# Surrogate-model predictions (not first-principles results)

Crystal & Method & Valence band offset E$_v$(ZrGeO$_4$) − E$_v$(Al$_2$O$_3$) [eV] \\
\hline
ZrGeO$_4$(103) [I4$_1$/a]/Al$_2$O$_3$(0001) [R$\bar{3}$c] heterointerface & ML-r²SCAN+rVV10 with HSE06 band edges & -0.15 \\